Surrogate-model predictions

cobalt monogermanide (110) on aluminum (110) / ML-estimated r2SCAN+rVV10 / interface separation energy 3.04 J/m2
disilicon dinitride oxide (110) on palladium tetrafluoride (010) / ML-estimated r2SCAN+rVV10 / interface separation energy 2.92 J/m2
P4/mmm TiAl(101) on I4/mcm Co2B(101) / ML-estimated r2SCAN+rVV10 / interface separation energy 4.76 J/m2
iridium oxide (100) on Pd₃S (001) / ML-estimated r2SCAN+rVV10 / interface separation energy 2.16 J/m2
rhodium (001) bonded to TiO2-terminated strontium titanate (001) / ML-estimated r2SCAN+rVV10 (remark: this method failed a lab check: a work of adhesion's change between two substrates) / work of interfacial separation per unit area 1.75 J/m2
hafnium (101̄0) on calcium tungstate (112) / ML-estimated r2SCAN+rVV10 (remark: this method failed a lab check: work of separation) / interface separation energy 2.39 J/m2
tetrapalladium sulfide (110) on BaPd (010) / ML-estimated r2SCAN+rVV10 / interface separation energy 2.21 J/m2
AuZn (111) on beryllium (101̄1) / ML-estimated r2SCAN+rVV10 / interface separation energy 2.56 J/m2